Surrogate-model predictions

| compound | functional | remark | result |
|---|---|---|---|
| Im-3m Ta(110) on P-4m2 AlGaAs2(112) [zincblende (110)] | ML-predicted r2SCAN+rVV10 | this method failed a lab check: work of separation | work of separation (WoS) 2.6 J/m^2 |
| cubic ZrB$_{12}$(110)/orthorhombic W$_2$C(010) | ML-predicted r2SCAN+rVV10 | - | work of separation (WoS) 4.7 J/m^2 |
| R-3m NaLuS2(10-14) on Pa-3 PtP2(100) | ML-predicted r2SCAN+rVV10 | - | work of separation (WoS) 0.8 J/m^2 |
| La(001) on Si3N4(10−10) (α-silicon nitride structure) | ML-predicted r2SCAN+rVV10 | this method failed its lab check | interfacial cleavage energy 3.5 J/m^2 |
| monoclinic CoGe(110)/cubic CaO(100) | ML-predicted r2SCAN+rVV10 | this method failed a lab check: work of separation | work of separation (WoS) 0.8 J/m^2 |
| zinc-blende ZnTe(110)/cubic CuI(100) | ML-predicted r2SCAN+rVV10 | - | work of separation (WoS) 0.2 J/m^2 |
| Ce(001)/V$_2$C(111) | ML-predicted r2SCAN+rVV10 | this method has passed no lab check, and failed one on pairs that react | interfacial cleavage energy 3.2 J/m^2 |
| Pm-3m VTc(111) on Im-3m V(110) | ML-predicted r2SCAN+rVV10 | - | work of separation (WoS) 5.2 J/m^2 |